Machine-learning estimates, not calculations

estimated r2SCAN meta-GGA predicts that tantalum interstitial migration in rutile TiO2 (+5 charge state) has a migration barrier of 1.29 eV.
ML-HSE06 hybrid DFT predicts that tantalum interstitial migration in ZnSe (neutral) has a migration barrier of 1.19 eV.
surrogate r2SCAN meta-GGA predicts that tungsten interstitial migration in ordered zinc-blende In0.5Ga0.5As (+6 charge state) has a migration barrier of 2.03 eV.
ML-predicted HSE06 hybrid DFT gives Ge migration by the vacancy mechanism in GaSb [F-43m] (zinc-blende, on Ga's site, paired with a vacancy of Ga, charge 0) a migration barrier of 1.7 eV.
surrogate HSE06 hybrid DFT predicts that zinc interstitial migration in AlAs (neutral) has a migration barrier of 0.88 eV.
ML-estimated r2SCAN meta-GGA predicts that ruthenium interstitial migration in orthorhombic Si2N2O (neutral) has a migration barrier of 0.7 eV.
surrogate r2SCAN meta-GGA gives Mo migration by the interstitial mechanism in SiC [P63mc] (4H, charge +4) a migration barrier of 2.34 eV.
ML-predicted r2SCAN meta-GGA predicts that diffusion of the B_Ni-V_Ni complex in Ni has a migration barrier of 1.08 eV.
estimated r2SCAN meta-GGA predicts that cobalt interstitial migration in tetragonal SnO (+3 charge state) has a migration barrier of 1.11 eV.
surrogate r2SCAN meta-GGA gives sulfur interstitial migration in bixbyite Y2O3 (neutral) a migration barrier of 1.25 eV.
surrogate r2SCAN meta-GGA predicts that manganese interstitial migration in θ-Al2O3 (+4 charge state) has a migration barrier of 1.6 eV.
ML-estimated r2SCAN meta-GGA predicts that C migration by the interstitial mechanism in GeO2 [P42/mnm] (rutile, charge 0) has a migration barrier of 1.53 eV.